Neural-network predictions for materials that may not exist.

Q: What does an ML model of the study of a defect (r²SCAN, against HSE06's band edges, with one trapped carrier's self-interaction removed) give for gallium-site cobalt (Co<sub>Ga</sub>) in LiAgGa<sub>2</sub>O<sub>4</sub> [Pc, No. 7] (remark: further charges may be stable)?
A: The E<sub>f</sub>(defect) at E<sub>F</sub> = (E<sub>V</sub> + E<sub>C</sub>)/2 for the most favorable chemical potentials is 0.59 eV.

Q: What does ML-r²SCAN with HSE06 band edges give for the bismuth self-interstitial (Bi<sub>i</sub>) in BiCuCoS<sub>3</sub> [P2<sub>1</sub>2<sub>1</sub>2<sub>1</sub>, No. 19] (under the most favorable growth conditions for the defect) (remark: further charges may be stable)?
A: The ΔH<sub>f</sub> (E<sub>F</sub> = E<sub>VBM</sub> + E<sub>g</sub>/2) is 2.50 eV.

Q: What does ML-r²SCAN with HSE06 band edges give for zinc on the magnesium site (Zn<sub>Mg</sub>) in Mg<sub>5</sub>Zn<sub>3</sub>O<sub>8</sub> [P4/mmm, No. 123] (under the most favorable growth conditions for the defect) (remark: further charges may be stable)?
A: The ΔH<sub>f</sub> (E<sub>F</sub> = E<sub>VBM</sub> + E<sub>g</sub>/2) is 0.15 eV.

Task: estimate the ML-r²SCAN with HSE06 band edges result for the fluorine interstitial (F<sub>i</sub>) in Ba<sub>2</sub>Sn<sub>3</sub>O<sub>8</sub> [C2/m, No. 12] (under the most favorable growth conditions for the defect) (remark: further charges may be stable).
Answer: ΔH<sub>f</sub> (E<sub>F</sub> = E<sub>VBM</sub> + E<sub>g</sub>/2) 1.48 eV

Q: What does an ML model of the study of a defect (r²SCAN, against HSE06's band edges) give for the hydrogen interstitial (H<sub>i</sub>) in Ag<sub>2</sub>BeSiS<sub>4</sub> [I-4, No. 82] (remark: further charges may be stable)?
A: The E<sub>f</sub>(defect) at E<sub>F</sub> = (E<sub>V</sub> + E<sub>C</sub>)/2 for the most favorable chemical potentials is 1.98 eV.

Task: estimate the ML-r²SCAN+rVV10 with HSE06 band edges result for N on S's site in Bi2Ni2S5 [Cmc21] (in the growth that favours it most) (remark: further charges may be stable).
Answer: ΔH<sub>f</sub> (E<sub>F</sub> = E<sub>VBM</sub> + E<sub>g</sub>/2) 2.78 eV

Q: What does ML-r²SCAN with HSE06 band edges give for an yttrium vacancy (V<sub>Y</sub>) in YTaPt<sub>2</sub>Sn<sub>2</sub> [Pmn2<sub>1</sub>, No. 31] (under the most favorable growth conditions for the defect) (remark: further charges may be stable)?
A: The ΔH<sub>f</sub> (E<sub>F</sub> = E<sub>VBM</sub> + E<sub>g</sub>/2) is 2.33 eV.

Task: estimate the ML-r²SCAN+rVV10 with HSE06 band edges result for cadmium-site indium (In<sub>Cd</sub>) in KCdSb [P4/nmm, No. 129] (under the most favorable growth conditions for the defect) (remark: further charges may be stable).
Answer: ΔH<sub>f</sub> (E<sub>F</sub> = E<sub>VBM</sub> + E<sub>g</sub>/2) 0.09 eV

Task: estimate the ML-r²SCAN with HSE06 band edges result for a lanthanum vacancy (V<sub>La</sub>) in PbLa<sub>2</sub>O<sub>5</sub> [Pnma, No. 62] (under the most favorable growth conditions for the defect) (remark: further charges may be stable).
Answer: ΔH<sub>f</sub> (E<sub>F</sub> = E<sub>VBM</sub> + E<sub>g</sub>/2) 3.91 eV

Q: What does ML-r²SCAN with HSE06 band edges give for an oxygen vacancy (V<sub>O</sub>) in Nb<sub>2</sub>MoO<sub>8</sub> [P1, No. 1] (under the most favorable growth conditions for the defect) (remark: further charges may be stable)?
A: The ΔH<sub>f</sub> (E<sub>F</sub> = E<sub>VBM</sub> + E<sub>g</sub>/2) is -0.63 eV.

Task: estimate the ML-r²SCAN with HSE06 band edges result for gallium-site nickel (Ni<sub>Ga</sub>) in Ga<sub>3</sub>O<sub>3</sub>(PO<sub>4</sub>) [R3m, No. 160] (under the most favorable growth conditions for the defect) (remark: further charges may be stable).
Answer: ΔH<sub>f</sub> (E<sub>F</sub> = E<sub>VBM</sub> + E<sub>g</sub>/2) 0.90 eV

Q: What does an ML model of the study of a defect (r²SCAN, against HSE06's band edges) give for gallium-site strontium (Sr<sub>Ga</sub>) in GaAlSb<sub>2</sub> [R3m, No. 160] (remark: further charges may be stable)?
A: The E<sub>f</sub>(defect) at E<sub>F</sub> = (E<sub>V</sub> + E<sub>C</sub>)/2 for the most favorable chemical potentials is 2.47 eV.